Estimates, from a fitted model

Columns: ML-estimated thermal conductivity κ [W/(m K)]; ML-estimated hardness [GPa]; ML-estimated Debye temperature Θ_D [kelvins]; ML-estimated linear thermal expansion coefficient [ppm/K]
CuMgBi 26, 2.55, 226, 18.9
Ca2CoMg8 33, 2.18, 346, 21.2
FeZnS₂ (No. 166) 3.1, 2.25, 304, 11.8
Ti2As2H4O11 3.0, 4.51, 475, 10.7
Li₀.₉C₀.₁Si₂N₃ 15, 17.2, 947, 5.9
GdSbPt 2.8, 5.01, 252, 9.9
ZnIn₂Te₃.₆Se₀.₄ 1.7, 1.58, 183, 9.2
NdS₃Yb 1.4, 3.14, 273, 11.8
K₃Be₂Zn₃F₁₃ 1.8, 2.42, 343, 18.5
La₂GdN₃ 3.0, 8.9, 377, 9.4
ZnO₀.₉₆S₀.₀₄ 19, 4.27, 422, 4.7
Hf₀.₅₆Zr₀.₅₆Ir₀.₉₈Ga₀.₉ 7.8, 7.6, 263, 8.3
KLaTb6Ge2O15 1.8, 8.6, 402, 8.7
HfGeS₄ (No. 141) 2.6, 4.14, 295, 7.9
Ag₂HfO₃ (No. 11) 1.6, 4.19, 246, 8.6
Ca4TmB3S10 1.4, 3.14, 329, 10.9